Surrogate-model predictions

1. P42/mnm CrO2(101) on I-42d CuBSe2(101): ML-r²SCAN+rVV10 (remark: this method failed a lab check: work of separation) work of separation per unit area 1.1 J m⁻²